Surrogate-model predictions

ML-predicted r²SCAN+rVV10 gives MoO$_{3}$(100) on top of KMgF$_{3}$(110) a work of separation (WoS) of 0.2 J/m².